OSi [Pnma, No. 62], neutral Si vacancy, Si-rich by ML-r2SCAN → defect formation energy 0.83 eV
Hf8Sb3As9Au4 [P3] by ML-r2SCAN → bulk modulus B 109 GPa
La3Pt13B2 [R-3c, No. 167] by ML-r2SCAN → ΔE_f -0.88 eV/atom
amorphous As39Ga8Si7Te41Se5 by ML-HSE06 (remark: a learned potential made the glass) → estimated E_gap (excl. tail states) 1.53 eV